# Estimates from a network trained on simulations for possibly hypothetical materials

Mg0.3125Zn0.6875S/In0.4375Al0.5625As0.3125P0.1875Sb0.5 heterostructure, (001) orientation, at the in-plane lattice constant of Zn0.6875Mg0.3125S / ML-HSE06 with spin–orbit coupling (remark: this method failed a lab check) / CBO (second layer relative to the first layer) -0.4 eV